# Predictions of a model fitted to DFT for real and hypothetical materials

ML-DFT-r2SCAN run on IrZn in Pm-3m, #221, (111) slab finished: surface energy = 2.19 J m⁻²
ML-DFT-r2SCAN run on Mg2Pd4InGa in P4/mmm, #123, (102) slab finished: surface energy = 1.17 J m⁻²
ML-DFT-r2SCAN run on W3Mo in R-3m, #166, (10-11) slab finished: surface energy = 3.68 J m⁻²
ML-DFT-r2SCAN run on HgSiN in P-3m1, #164, (01-11) slab finished: surface energy = 0.51 J m⁻²